Surrogate-model predictions for real and hypothetical materials (not simulated directly)

Compound; Symmetry; Case; Functional; Formation energy of a close antisite pair [eV]
Cu2SbTe2; P63/mmc; Sb and Te on each other's sites, charge: 0; ML-r²SCAN+rVV10; 0.5
hexagonal tantalum germanide (Ta5Ge3); P63/mcm; Ge_Ta + Ta_Ge antisite pair, charge: 0; ML-r2SCAN; 3.4
cubic Zn4B6O12Se; I-43m; B_Se + Se_B antisite pair, charge: 0; ML-r2SCAN; 8.6
monoclinic strontium palladium telluride (SrPdTe); P21; Te_Pd + Pd_Te antisite pair, charge: 0; ML-r2SCAN; 2.8
SrLaMn2O5; P4/nmm; Mn and La on each other's sites, charge: 0; ML-r²SCAN+U; 3.0
tetragonal Pm-Pd-Os-Sn compound Pm2Pd3OsSn4; P-4m2; Pd_Os + Os_Pd antisite pair, charge: 0; ML-r2SCAN; -0.1
cubic Sc-Fe-Al compound Sc12Fe6Al; Im-3; Fe_Sc + Sc_Fe antisite pair, charge: 0; ML-r2SCAN; 2.0
monoclinic Sr3CoTeO6; C2/c; Co_Te + Te_Co antisite pair, charge: 0; ML-r²SCAN+U; 2.4
Bi2AlO4Br; No. 5; bismuth–aluminum anti-site defect pair, charge: 0; ML-r2SCAN; 2.0
cubic Ge3Mo2Al18; Fd-3m; Al_Ge + Ge_Al antisite pair, charge: 0; ML-r2SCAN; 0.7
ThCuAs2; Pbcn; Cu and As on each other's sites, charge: 0; ML-r2SCAN; 2.5
hexagonal tantalum silicide (Ta5Si3); P63/mcm; Si_Ta + Ta_Si antisite pair, charge: 0; ML-r2SCAN; 4.0
monoclinic Ni-Pt-Sn compound NiPtSn2; P21/m; Ni_Pt + Pt_Ni antisite pair, charge: 0; ML-r2SCAN; 0.4
monoclinic Pb2UTeO8; P21/c; Te_Pb + Pb_Te antisite pair, charge: 0; ML-r2SCAN; 1.7
Sr2RhGe8; P4/mmm; Ge and Rh on each other's sites, charge: 0; ML-r2SCAN; 1.3
LiSc2Ti18Co6Ir4; C2; Sc and Ir on each other's sites, charge: 0; ML-r2SCAN; 1.8
orthorhombic Ti6C4As; Cmcm; As_Ti + Ti_As antisite pair, charge: 0; ML-r2SCAN; 6.8
orthorhombic Mg2SiO4; Pnma; Mg_Si + Si_Mg antisite pair, charge: 0; ML-r2SCAN; 4.0
rhombohedral magnesium gallium oxide (MgGa2O4); R3m; Mg_Ga + Ga_Mg antisite pair, charge: 0; ML-r2SCAN; 0.1
monoclinic Ge2SiS6; C2/c; Ge_Si + Si_Ge antisite pair, charge: 0; ML-r2SCAN; 0.2
Ti4SnN3; P63/mmc; Sn and Ti on each other's sites, charge: 0; ML-r2SCAN; 4.2
HfSc2Co6Pt3; Fmmm; Co and Pt on each other's sites, charge: 0; ML-r2SCAN; 0.0
orthorhombic SrCO3; Pnma; C_O + O_C antisite pair, charge: 0; ML-r2SCAN; 10.0
orthorhombic barium copper tantalum telluride (BaCuTaTe4); I222; Ta_Ba + Ba_Ta antisite pair, charge: 0; ML-r²SCAN+rVV10; 4.0